β-Al1.5In0.5O3/β-Al0.75In0.25GaO3 on β-Ga2O3(001) by an ML model of a dielectric-dependent hybrid + spin-orbit coupling (remark: this method failed a lab check) => hole barrier from the first layer into the second -0.2 eV
amorphous As–Sb–Se (9 at.% As, 53 at.% Sb and 38 at.% Se) by ML-DFT-r2SCAN (remark: a learned potential made the glass) => static dielectric constant 35